| crystal | symmetry | theory | remark | estimated band-gap energy [eV] |
|---|---|---|---|---|
| BaPtF4 | Cmme | ML-DFT-HSE06 | - | 3.51 |
| Cs2Re3S6 | C2/c | ML-DFT-HSE06 | - | 2.22 |
| TlGeTe2 | P-421m | ML-DFT-HSE06 | - | 0.53 |
| Zn6MoWO12 | R3 | ML-DFT-HSE06 | - | 3.61 |
| tetragonal Sr₁₄S₉Br₄Cl₆ | P4₂/mmc, no. 131 | ML-G0W0 with spin-orbit coupling | - | 4.73 |
| tetragonal ThSr₂F₈ | I4/mmm, no. 139 | ML-DFT-HSE06 | - | 9.22 |
| monoclinic SrRb₂P₂O₇ | C2/c, no. 15 | ML-DFT-HSE06 | - | 6.65 |
| RbSrNpO4 | Cmcm | ML-DFT-HSE06 | - | 2.96 |
| C8H8BrN3O2S | P-1 | ML-DFT-HSE06 | - | 3.87 |
| orthorhombic SiPoS | Immm, no. 71 | ML-DFT-HSE06 | - | 0.60 |
| orthorhombic Ca₃Sr₂O₅ | Amm2, no. 38 | ML-DFT-HSE06 | - | 4.90 |
| hexagonal GaMn₃N₃ | P6₃/mmc, no. 194 | ML-DFT-HSE06 | - | 0.05 |
| SrPbNdCoSi2O9 | P-1 | ML-DFT-HSE06 | 4f levels left out | 3.04 |
| orthorhombic Sn₃PbSe₄ | Cmmm, no. 65 | ML-DFT-HSE06 | - | 0.00 |
| trigonal Cu₂Mg₂Sr₃P₄ | P3̄m1, no. 164 | an ML model of an optimally tuned hybrid with spin-orbit coupling | - | 1.08 |
| tetragonal Sc₂YAs₃ | I4/mmm, no. 139 | ML-DFT-HSE06 | - | 0.00 |
| rhombohedral Sc₄MgCaO₈ | R3m, no. 160 | ML-DFT-HSE06 | - | 5.69 |
| trigonal Ga₈Mg₃As₁₀ | P3m1, no. 156 | ML-DFT-HSE06 | - | 0.84 |
| monoclinic BiSc₃OTe | P2₁/m, no. 11 | ML-DFT-HSE06 | - | 0.00 |
| Rb2Cr2Bi2S | I4/mmm | ML-DFT-HSE06 | - | 0.00 |
| NaZn2(HZrO4)(ZrO4) | P-1 | ML-DFT-HSE06 | - | 4.70 |
| Na3Ba3BiAs2 | P-62m | ML-DFT-HSE06 | - | 1.23 |
| tetragonal CaAg₂P₄O₁₂ | P4/nbm, no. 125 | ML-PBE0 | - | 5.45 |
| hexagonal HfBaGe₃O₉ | P6̄c2, no. 188 | ML-DFT-HSE06 | - | 5.55 |